monoclinic Sr2Mn(BO3)2 (No. 12) / ML-r2SCAN+U / heat of formation -2.92 eV per atom
tetragonal La2SbAs3Ir3Pt (No. 129) / ML-r²SCAN / heat of formation -0.90 eV per atom
monoclinic strontium lanthanum cobalt oxide (SrLa2CoO6) (No. 14) / ML-r2SCAN+U / heat of formation -2.81 eV per atom
cubic lanthanum indium gallium phosphide (LaIn7Ga24P32) (No. 215) / ML-r2SCANh / heat of formation -0.52 eV per atom
orthorhombic distrontium silicate (Sr2SiO4) (No. 40) / ML-r2SCAN+rVV10 / heat of formation -3.32 eV per atom
VReTe2O12 (P21) / ML-r2SCAN+rVV10 / heat of formation -1.51 eV per atom
tetragonal K4Sr4Np2Sb6O23F8 (No. 87) / ML-r2SCAN+rVV10 / heat of formation -2.60 eV per atom
TiTaNb2 (F-43m) / ML-r²SCAN / heat of formation 0.06 eV per atom
monoclinic K4Hf3SO12 (No. 11) / ML-HSE06 / heat of formation -2.39 eV per atom
hexagonal Y5Mg3Sc4Al3Ir2 (No. 189) / ML-r²SCAN / heat of formation -0.46 eV per atom
triclinic TcLi32As7P24 (No. 1) / ML-r2SCAN+rVV10 / heat of formation -0.59 eV per atom
orthorhombic rubidium terbium lithium selenide (RbTb2Li3Se5) (No. 63) / ML-r2SCAN+rVV10 / heat of formation -1.84 eV per atom
cubic intermetallic SmZrFeCu (No. 216) / ML-r²SCAN / heat of formation 0.06 eV per atom
Zr22Si8NiMo9 (P6/mmm) / ML-r2SCAN+rVV10 / heat of formation -0.49 eV per atom
monoclinic ThPN (No. 12) / ML-r2SCAN+rVV10 / heat of formation -1.57 eV per atom
trigonal ordered Sr0.5Ca1.5Fe2O5 (No. 164) / ML-r2SCAN+U / heat of formation -2.41 eV per atom
monoclinic C9H14F2O6 (No. 4) / ML-r2SCAN+rVV10 / heat of formation -0.62 eV per atom
tetragonal lanthanum iridium gold arsenide (LaIrAuAs2) (No. 129) / ML-r²SCAN / heat of formation -0.84 eV per atom
Zr2ZnSi (Amm2) / ML-r²SCAN / heat of formation -0.68 eV per atom
monoclinic plutonium antimonide (Pu2Sb3) (No. 12) / ML-r2SCAN+rVV10 / heat of formation -0.81 eV per atom
orthorhombic zinc manganese oxide (Zn5Mn4O9) (No. 36) / ML-r²SCAN / heat of formation -1.76 eV per atom
K12Mn5Re2O20 (C2/c) / ML-r²SCAN / heat of formation -1.95 eV per atom
Rb3LaAc2Te6 (P1) / ML-r2SCAN+rVV10 / heat of formation -1.73 eV per atom
monoclinic rubidium yttrium uranium telluride (Rb2Y2UTe6) (No. 12) / ML-r2SCAN+rVV10 / heat of formation -1.47 eV per atom
AsO(PO4) (Ama2) / ML-r²SCAN / heat of formation -1.71 eV per atom
K7LiNb8S16F16 (P1) / ML-r2SCANh / heat of formation -2.32 eV per atom
tetragonal AcAsO4 (No. 113) / ML-r²SCAN / heat of formation -2.53 eV per atom
AuPtB (Fdd2) / ML-r²SCAN / heat of formation -0.08 eV per atom
monoclinic intermetallic Ca3Zn2Sn4 (No. 12) / ML-r²SCAN / heat of formation -0.52 eV per atom
tetragonal calcium gold aluminum silicide (CaAu2Al4Si) (No. 129) / ML-r²SCAN / heat of formation -0.56 eV per atom
tetragonal intermetallic TiZrAu (No. 139) / ML-r²SCAN / heat of formation -0.43 eV per atom
triclinic barium tin nitride (Ba3Sn3N4) (No. 2) / ML-r²SCAN / heat of formation -0.55 eV per atom